Machine-learning estimates, not calculations

Formula & Symmetry & Case & Method & Result \\
\hline
beta-Ga2O3 & C2/m & complex of N on the O sublattice and a single Al atom replacing Ga at nearest-neighbour separation & estimated HSE06 & pair binding energy (Al_Ga(0) + N_O(+3) → Al_Ga–N_O(+3)) -0.31 eV \\
polar orthorhombic HfO2 & - & nearest-neighbour configuration of one Si atom in place of a host O atom and F occupying one O site & ML-HSE06 & fixed-charge binding energy (q = +1) 0.38 eV \\
α-Al2O3 & R-3c & substitutional Cl on the O site with one Na atom in an interstitial position as its nearest neighbour & ML-estimated HSE06 & binding energy evaluated at mid-gap -0.17 eV \\
wurtzite GaN & - & zirconium in place of one gallium atom paired with a lithium interstitial & surrogate HSE06 & fixed-charge binding energy (q = +2) -0.37 eV \\